Estimated by a model fitted to DFT

We ran estimated HSE06 on scandium on the hafnium site next to a Cr_i interstitial in monoclinic HfO2 and found that its binding energy (positive if they attract) (Fermi level at mid-gap) is 0.79 eV.